Surrogate-model predictions

Q: What does estimated r²SCAN+rVV10 give for orthorhombic Ca2SiO4(010) on a HfO2(011) (Pbca) substrate?
A: The work of separation is 2.38 J/m².

Task: estimate the estimated r²SCAN+rVV10 result for hexagonal MoC(10-10) on a tetragonal Rb2CaH4(001) substrate (remark: this method failed a lab check: work of separation).
Answer: work of separation 0.44 J/m²

Q: What does estimated r²SCAN+rVV10 give for hexagonal Sc5Si3(10-10) on a face-centered cubic Ag(110) substrate?
A: The work of separation is 2.51 J/m².

Q: What does estimated r²SCAN+rVV10 give for hexagonal ZrB2(10-11) on a hexagonal Tc(10-10) substrate?
A: The work of separation is 4.4 J/m².

Task: estimate the estimated r²SCAN+rVV10 result for C49 ZrSi2(001) on a δ-Ni2Si(001) substrate.
Answer: work of separation 3.76 J/m²

Task: estimate the estimated r²SCAN+rVV10 result for orthorhombic Hf3AlN(021) on a cubic TmMg(110) substrate.
Answer: work of separation 2.81 J/m²

Task: estimate the estimated r²SCAN+rVV10 result for orthorhombic Ba2ZnBi2(010) on a NaCl-type NaH(100) substrate.
Answer: work of separation 0.39 J/m²

Q: What does estimated r²SCAN+rVV10 give for L12 ThRh3(111) on an orthorhombic SrSn(010) substrate?
A: The work of separation is 1.97 J/m².

Q: What does estimated r²SCAN+rVV10 give for tetragonal Ni3P(110) on a hexagonal LaZn5(10-10) substrate?
A: The work of separation is 2.62 J/m².

Q: What does estimated r²SCAN+rVV10 give for L10 MnPt(110) on a hexagonal Zr5Si3(10-10) substrate?
A: The work of separation is 3.75 J/m².

Task: estimate the estimated r²SCAN+rVV10 result for cubic TiRu(110) on a tetragonal MgF2(110) substrate (remark: this method failed a lab check: work of separation).
Answer: work of separation 0.94 J/m²

Task: estimate the estimated r²SCAN+rVV10 result for P63/mcm Zr5Ge3(10-10) on Pnma SrZrO3(001) (remark: this method failed a lab check: work of separation).
Answer: work of separation 2.44 J/m²

Task: estimate the estimated r²SCAN+rVV10 result for cubic V3Ge(110) on a tetragonal Co2B(101) substrate.
Answer: work of separation 5.73 J/m²

Task: estimate the estimated r²SCAN+rVV10 result for trigonal PtS2(0001) on a tetragonal Cs2HgO2(001) substrate.
Answer: work of separation 0.27 J/m²

Task: estimate the estimated r²SCAN+rVV10 result for Pm-3m BaMoO3(100) on P63mc AlN(10-10) (remark: this method failed a lab check: work of separation).
Answer: work of separation 1.85 J/m²

Q: What does estimated r²SCAN+rVV10 give for cubic InP(100) on a sulvanite-type Cu3TaTe4(100) substrate?
A: The work of separation is 0.95 J/m².

Q: What does estimated r²SCAN+rVV10 give for R-3 ZnPdF6(0001) on R-3c Ga2O3(0001)?
A: The work of separation is 1.46 J/m².

Q: What does estimated r²SCAN+rVV10 give for cubic MgAg(110) on a cubic SrTiO3(110) substrate (remark: this method failed a lab check: work of separation)?
A: The work of separation is 1.22 J/m².

Q: What does estimated r²SCAN+rVV10 give for cubic LaMg(100) on a cubic TiN(100) substrate?
A: The work of separation is 1.48 J/m².

Q: What does estimated r²SCAN+rVV10 give for R-3c Zr3O(0001) on Fm-3m Pt(111)?
A: The work of separation is 5.78 J/m².

Q: What does estimated r²SCAN+rVV10 give for P63/mmc Ti3Al(0001) on P-3m1 Sc2C(10-10)?
A: The work of separation is 2.55 J/m².

Task: estimate the estimated r²SCAN+rVV10 result for tetragonal Zr3Te(100) on a tetragonal Si3Ge(110) [diamond structure (100)] substrate (remark: this method failed a lab check: work of separation).
Answer: work of separation 3.34 J/m²

Task: estimate the estimated r²SCAN+rVV10 result for orthorhombic Rh2O3(001) on a cubic BeSe(110) substrate.
Answer: work of separation 1.7 J/m²

Q: What does estimated r²SCAN+rVV10 give for cubic YH2(111) on a hcp Lu(0001) substrate?
A: The work of separation is 2.19 J/m².

Task: estimate the estimated r²SCAN+rVV10 result for cubic Pd3Sn(100) on an orthorhombic Ni3B(001) substrate.
Answer: work of separation 4.07 J/m²

Task: estimate the estimated r²SCAN+rVV10 result for hexagonal V2AlC(0001) on a cubic LuPd(100) substrate.
Answer: work of separation 3.63 J/m²

Task: estimate the estimated r²SCAN+rVV10 result for tetragonal K2PtCl4(111) on an α-Mg3Sb2(0001) substrate.
Answer: work of separation 0.44 J/m²

Task: estimate the estimated r²SCAN+rVV10 result for CrB-type TaB(010) on a rock-salt LiF(100) substrate (remark: this method failed a lab check: work of separation).
Answer: work of separation 0.63 J/m²

Task: estimate the estimated r²SCAN+rVV10 result for cubic KBr(110) on a mullite-type Bi2Al4O9(010) substrate.
Answer: work of separation 0.31 J/m²

Task: estimate the estimated r²SCAN+rVV10 result for trigonal Ti2O(0001) on a tetragonal ZrAl3(101) substrate.
Answer: work of separation 3.76 J/m²

Q: What does estimated r²SCAN+rVV10 give for body-centered tetragonal In(110) on a pyrochlore Ca2Ta2O7(100) substrate (remark: this method failed a lab check: work of separation)?
A: The work of separation is 0.81 J/m².

Task: estimate the estimated r²SCAN+rVV10 result for Fm-3m TiC(100) on Pm-3m RuAl(111).
Answer: work of separation 3.25 J/m²